These calculated values have been blurred a little, so none is exact.

This section concerns Zn substituting for Y (Zn_Y) in cubic Y₂O₃ (remark: some electrons of Zn_Y(-3) may be the host's own), whose metastable transition level below conduction band (-2/-3) in approximate HSE06 is 0.62 eV.
With approximate r²SCAN, the segregation energy (from the interior of Si0.75Ge0.25) for Br in an interfacial interstitial site of the Si-on-Si₀.₇₅Ge₀.₂₅(001) heterostructure (1.66×10¹⁴/cm²) (remark: the alloy is an ordered stand-in) is -0.1 eV.
With the approximate r²SCAN functional, the unrelaxed work of separation for OsY on amorphous Al2O3 (remark: a learned potential made the glass) works out to 2.68 J/m².
The value we adopt for the approximate r2SCAN+rVV10 unrelaxed work of separation of the monolayer PbI₂/Sn(101) interface is 0.09 J/m².
What does approximate r²SCAN give for the transition level above valence band (+2/+1) of Ti substituting for In complexed with a vacant In site (Ti_In–Va_In) in bixbyite In₂O₃ (remark: the host may rearrange around Ti_In–v_In(+2); the host may rearrange around Ti_In–v_In(+1))? about 0.1 eV.
Approximate HSE06 predicts the transition level below conduction band (0/-1) for Ta substituting for Zr complexed with a vacant O site (Ta_Zr–Va_O) in monoclinic ZrO₂ (P2₁/c) to be 0.34 eV.
Approximate r²SCAN puts the migration barrier (within the (0 0 1) plane) for Ta migration by the interstitial mechanism in YOF (R-3m, rhombohedral, charge +5) (remark: In r2SCAN a form with the displaced host atom further from the guest, or the host further rearranged, lies up to 0.3 eV below the lowest compact form; In r2SCAN the search met a form with two or more host atoms on other elements' sites, 3.6 eV under the path's top; The r2SCAN search in 96 sites also met a path whose top is at only about 2.0 eV) at about 2.9 eV.
The entry for a vacant W site (Va_W) in 2H-WSe₂ records the approximate HSE06 transition level below conduction band (0/-1) as 1.5 eV.
System: Cu migration by the vacancy mechanism in Ir (Fm-3m, fcc, on Ir's site, paired with a vacancy of Ir); functional: approximate r²SCAN; top of the highest hop in which the guest moves: 1.00 eV.
If you need the shift of the band offsets (Al0.25Ga0.75As less GaAs) for Al₀.₂₅Ga₀.₇₅As on GaAs(001) with Cl incorporated interstitially at the interface (1.56×10¹⁴/cm²), approximate HSE06 gives about 0.03 eV.
Property: lowest energy found relative to the nearest pair (charge +1, 4.49 Å apart); system: S on O's site next to Si on Ga's site in beta-Ga2O3 (C2/m); approximate r²SCAN value: about -0.24 eV.
For reference, the approximate r2SCAN+rVV10 work of separation for Pd(001) deposited on GaN(10−10) (wurtzite type) (remark: this method failed its lab check) is about 2.29 J/m².
